Approximate values: calculated results with some random noise added.

Our approximate r²SCAN estimate of the activation barrier for 3D migration (upper bound) for Sn_i diffusion in rhombohedral yttrium oxyfluoride (R-3m, rhombohedral, q = 0) (remark: The r2SCAN search in the smaller supercell gave a path whose top lies 0.5 eV above this path's highest saddle in that same cell; In r2SCAN another form that isn't compact lies up to 0.6 eV below the one that the barrier counts from; In r2SCAN the search met a form with two or more host atoms on other elements' sites, 2.4 eV under the path's top; The lowest form's or the saddle's largest moves, in the smaller cell and then in HSE06, add up to over 0.8 Å, so HSE06's value is less sure) is about 1.8 eV.
For Mn migration by the interstitial mechanism in TiO2 (P42/mnm, rutile, charge +3, unpaired electrons: 4), approximate HSE06 gives the migration energy barrier along the [0 0 1] direction as 0.3 eV.
For cubic LaAlO3(100) on a BaO(100) substrate, the approximate r2SCAN+rVV10 with HSE06 band edges conduction-band edge of LaAlO3 above that of BaO is about 0.80 eV.
Property: φBn; system: P6/mmm LaGa2(0001) on P-3m1 ZrSe2(0001) (remark: this method failed a lab check: a barrier's change between two metals on one substrate); approximate r2SCAN+rVV10 with HSE06 band edges value: -0.08 eV.
Modelling substitutional Be on Ge or Si sites at the Si/Si0.75Ge0.25(001) heterointerface (areal density 1.66 × 10¹⁴ cm⁻²) (remark: the alloy is an ordered stand-in) with approximate r²SCAN, one finds that the E_rel (replacing Ge, Si0.75Ge0.25 atomic layer 3, ref. main interface site) is about 0.11 eV.
For B4C(010) on a ScPdSb(110) substrate, approximate r2SCAN+rVV10 with HSE06 band edges gives the valence-band edge of B4C above that of ScPdSb as -1.39 eV.
With exchange and correlation described by approximate r²SCAN, the metastable acceptor ionization energy (0/−) for the Mg_Hf–Si_Hf center in monoclinic HZO (Pc, ordered alloy) (remark: the host may rearrange around Mg_Hf–Si_Hf(0)) is about 1.32 eV.
Using approximate r²SCAN, we find that the bulk-to-interface segregation energy ΔE_seg (InP bulk reference) for interstitial F at the In0.5Ga0.5As/InP(001) interface (areal density 0.72 × 10¹⁴ cm⁻²) is -0.1 eV.
For ZnSe0.3125Te0.6875/MgSe0.6875Te0.3125 on InP(001), the approximate HSE06 + spin-orbit coupling valence-band edge of ZnSe0.3125Te0.6875 above that of MgSe0.6875Te0.3125 is about 0.69 eV.
The minimum computed energy of the pair at 4.49 Å relative to the pair at its shortest separation (total charge +2) obtained with approximate r²SCAN for the F_O–Zr_Y center in cubic yttrium oxide (Ia-3) is -0.1 eV.
[approximate HSE06] The E_bind (neutral pair from neutral constituents, positive = bound) for the Al_Ti–Nb_Ti center in anatase titanium dioxide is about 3.3 eV.
At the approximate r2SCAN+rVV10 with HSE06 band edges level, the valence-band edge of ZnSe above that of ScAuSn for ZnSe(110) on a ScAuSn(110) substrate is about -1.81 eV.
We consider P-4m2 CdZnTe2(112) [zincblende (110)] on R3m ZrCl2(0001), for which the approximate r2SCAN+rVV10 with HSE06 band edges valence-band edge of CdZnTe2 above that of ZrCl2 is -1.4 eV.
Using approximate r²SCAN, we find that the bulk-to-interface segregation energy ΔE_seg (Si0.5Ge0.5 bulk reference) for Br as an interstitial at the interface of Si0.5Ge0.5 on Ge(001) (1.55×10¹⁴ per cm²) (remark: the alloy is an ordered stand-in) is 0.00 eV.
Evaluating the φBp for the AuSn/BAs(110) contact (remark: this method failed its lab check) with approximate r2SCAN with HSE06 band edges gives about 0.1 eV.
For the E_bind (neutral pair from neutral constituents, positive = bound) for the Mo_W–V_S center in tungstenite (tungsten disulfide) (P6_3/mmc), the approximate HSE06 value is about 0.26 eV.
